{"formula": "La3Ni3Sn2", "sg": "Cmcm", "xc": "ML-DFT (r2SCAN)", "ħω_p [eV]": 2.19}